# Learned estimates of DFT results for possibly hypothetical materials (not calculations)

AgNbO3/KTaO3 on NaNbO3(001)
functional: an ML model of a dielectric-dependent hybrid+SOC
remark: this method failed a lab check
valence band offset Ev(AgNbO3) − Ev(KTaO3): 1.2 eV

β-Al0.5In0.25Ga1.25O3/β-Al1.25In0.5Ga0.25O3 on β-Al1.25In0.25Ga0.5O3(001)
functional: an ML model of a dielectric-dependent hybrid+SOC
remark: this method failed a lab check
valence band offset Ev(β-Al0.5In0.25Ga1.25O3) − Ev(β-Al1.25In0.5Ga0.25O3): 0.2 eV

K0.5Ag0.5NbO3/LaScO3 on SrZrO3(001)
functional: an ML model of a dielectric-dependent hybrid+SOC
remark: this method failed a lab check
valence band offset Ev(K0.5Ag0.5NbO3) − Ev(LaScO3): 0.5 eV

AgNbO3/CaTiO3 on LaGaO3(001)
functional: an ML model of a dielectric-dependent hybrid+SOC
remark: this method failed a lab check
valence band offset Ev(AgNbO3) − Ev(CaTiO3): 0.9 eV

BiScO3/BaZr0.75Ge0.25O3 on SrSnO3(001)
functional: an ML model of a dielectric-dependent hybrid+SOC
remark: this method failed a lab check
valence band offset Ev(BiScO3) − Ev(BaZr0.75Ge0.25O3): 1.1 eV

β-AlGaO3/β-Ga2O3 on β-Al0.75Ga1.25O3(010)
functional: an ML model of a dielectric-dependent hybrid+SOC
remark: this method failed a lab check
valence band offset Ev(β-AlGaO3) − Ev(β-Ga2O3): 0.0 eV

LaLuO3/Ba0.5Ca0.5Sn0.75Ti0.25O3 on Ba0.5Ca0.5Sn0.75Ti0.25O3(001)
functional: an ML model of a dielectric-dependent hybrid+SOC
remark: this method failed a lab check
valence band offset Ev(LaLuO3) − Ev(Ba0.5Ca0.5Sn0.75Ti0.25O3): 1.0 eV

PbSn0.25Ti0.75O3/Sr0.5Pb0.5Zr0.25Ti0.75O3 on KTaO3(001)
functional: an ML model of a dielectric-dependent hybrid+SOC
remark: this method failed a lab check
valence band offset Ev(PbSn0.25Ti0.75O3) − Ev(Sr0.5Pb0.5Zr0.25Ti0.75O3): 0.0 eV

Sr0.5Pb0.5SnO3/SrSn0.75Ti0.25O3 on PbZr0.75Ti0.25O3(001)
functional: an ML model of a dielectric-dependent hybrid+SOC
remark: this method failed a lab check
valence band offset Ev(Sr0.5Pb0.5SnO3) − Ev(SrSn0.75Ti0.25O3): 0.8 eV

β-(Al0.625Ga0.375)2O3/β-Al1.25In0.5Ga0.25O3 on β-Al0.75Ga1.25O3(−201)
functional: an ML model of a dielectric-dependent hybrid+SOC
remark: this method failed a lab check
valence band offset Ev(β-Al1.25Ga0.75O3) − Ev(β-Al1.25In0.5Ga0.25O3): -0.5 eV

β-AlGaO3/β-(Al0.375Ga0.625)2O3 on β-Al1.25In0.5Ga0.25O3(−201)
functional: an ML model of a dielectric-dependent hybrid+SOC
remark: this method failed a lab check
valence band offset Ev(β-AlGaO3) − Ev(β-Al0.75Ga1.25O3): -0.1 eV

SrSnO3/YInO3 on LaLuO3(001)
functional: an ML model of a dielectric-dependent hybrid+SOC
remark: this method failed a lab check
valence band offset Ev(SrSnO3) − Ev(YInO3): -0.6 eV

Ba0.5Sr0.5HfO3/Ba0.5Sr0.5Zr0.75Sn0.25O3 on SrHf0.75Ti0.25O3(001)
functional: an ML model of a dielectric-dependent hybrid+SOC
remark: this method failed a lab check
valence band offset Ev(Ba0.5Sr0.5HfO3) − Ev(Ba0.5Sr0.5Zr0.75Sn0.25O3): 0.1 eV

β-Al1.25In0.25Ga0.5O3/β-(Al0.375Ga0.625)2O3 on β-Al0.5Ga1.5O3(010)
functional: an ML model of a dielectric-dependent hybrid+SOC
remark: this method failed a lab check
valence band offset Ev(β-Al1.25In0.25Ga0.5O3) − Ev(β-Al0.75Ga1.25O3): -0.2 eV

β-AlGaO3/β-In0.25Ga1.75O3 on β-Al0.75Ga1.25O3(−201)
functional: an ML model of a dielectric-dependent hybrid+SOC
remark: this method failed a lab check
valence band offset Ev(β-AlGaO3) − Ev(β-In0.25Ga1.75O3): -0.4 eV

Ca0.5Pb0.5ZrO3/PbSnO3 on SrGeO3(001)
functional: an ML model of a dielectric-dependent hybrid+SOC
remark: this method failed a lab check
valence band offset Ev(Ca0.5Pb0.5ZrO3) − Ev(PbSnO3): 0.7 eV

CaZrO3/BaTiO3 on BaTiO3(001)
functional: an ML model of a dielectric-dependent hybrid+SOC
remark: this method failed a lab check
valence band offset Ev(CaZrO3) − Ev(BaTiO3): -0.8 eV

β-(Al0.75Ga0.25)2O3/β-(Al0.625Ga0.375)2O3 on β-Ga2O3(001)
functional: an ML model of a dielectric-dependent hybrid+SOC
remark: this method failed a lab check
valence band offset Ev(β-Al1.5Ga0.5O3) − Ev(β-Al1.25Ga0.75O3): -0.1 eV

SrZrO3/BaHf0.75Sn0.25O3 on Ba0.5Pb0.5TiO3(001)
functional: an ML model of a dielectric-dependent hybrid+SOC
remark: this method failed a lab check
valence band offset Ev(SrZrO3) − Ev(BaHf0.75Sn0.25O3): 0.0 eV

Ba0.5Pb0.5ZrO3/BiScO3 on LaInO3(001)
functional: an ML model of a dielectric-dependent hybrid+SOC
remark: this method failed a lab check
valence band offset Ev(Ba0.5Pb0.5ZrO3) − Ev(BiScO3): -0.2 eV

La0.5Y0.5ScO3/Sr0.5Pb0.5HfO3 on Ba0.5Ca0.5HfO3(001)
functional: an ML model of a dielectric-dependent hybrid+SOC
remark: this method failed a lab check
valence band offset Ev(La0.5Y0.5ScO3) − Ev(Sr0.5Pb0.5HfO3): -0.7 eV

LaAl0.5Lu0.5O3/NaSbO3 on NaTaO3(001)
functional: an ML model of a dielectric-dependent hybrid+SOC
remark: this method failed a lab check
valence band offset Ev(LaAl0.5Lu0.5O3) − Ev(NaSbO3): 1.1 eV

BaHf0.5Ge0.5O3/CaHfO3 on NaSbO3(001)
functional: an ML model of a dielectric-dependent hybrid+SOC
remark: this method failed a lab check
valence band offset Ev(BaHf0.5Ge0.5O3) − Ev(CaHfO3): 0.0 eV

Sr0.5Ca0.5SnO3/KTaO3 on PbHfO3(001)
functional: an ML model of a dielectric-dependent hybrid+SOC
remark: this method failed a lab check
valence band offset Ev(Sr0.5Ca0.5SnO3) − Ev(KTaO3): -0.6 eV

Sr0.5Ca0.5SnO3/K0.5Ag0.5Nb0.75Sb0.25O3 on KTaO3(001)
functional: an ML model of a dielectric-dependent hybrid+SOC
remark: this method failed a lab check
valence band offset Ev(Sr0.5Ca0.5SnO3) − Ev(K0.5Ag0.5Nb0.75Sb0.25O3): -0.8 eV

β-Al0.75In0.25GaO3/β-Al1.5In0.5O3 on β-Al0.25Ga1.75O3(−201)
functional: an ML model of a dielectric-dependent hybrid+SOC
remark: this method failed a lab check
valence band offset Ev(β-Al0.75In0.25GaO3) − Ev(β-Al1.5In0.5O3): 0.1 eV

KTaO3/Ba0.5Pb0.5Hf0.5Ti0.5O3 on Sr0.5Pb0.5HfO3(001)
functional: an ML model of a dielectric-dependent hybrid+SOC
remark: this method failed a lab check
valence band offset Ev(KTaO3) − Ev(Ba0.5Pb0.5Hf0.5Ti0.5O3): -0.4 eV

β-(Al0.75Ga0.25)2O3/β-AlGaO3 on β-Ga2O3(010)
functional: an ML model of a dielectric-dependent hybrid+SOC
remark: this method failed a lab check
valence band offset Ev(β-Al1.5Ga0.5O3) − Ev(β-AlGaO3): -0.1 eV

SrHfO3/LaAl0.5Y0.5O3 on LaScO3(001)
functional: an ML model of a dielectric-dependent hybrid+SOC
remark: this method failed a lab check
valence band offset Ev(SrHfO3) − Ev(LaAl0.5Y0.5O3): -0.5 eV

SrSn0.75Ti0.25O3/BiLuO3 on K0.5Ag0.5NbO3(001)
functional: an ML model of a dielectric-dependent hybrid+SOC
remark: this method failed a lab check
valence band offset Ev(SrSn0.75Ti0.25O3) − Ev(BiLuO3): -1.6 eV

BiInO3/PbTiO3 on PrScO3(001)
functional: an ML model of a dielectric-dependent hybrid+SOC
remark: this method failed a lab check
valence band offset Ev(BiInO3) − Ev(PbTiO3): -0.3 eV

CaSnO3/CaHfO3 on SrTiO3(001)
functional: an ML model of a dielectric-dependent hybrid+SOC
remark: this method failed a lab check
valence band offset Ev(CaSnO3) − Ev(CaHfO3): -0.5 eV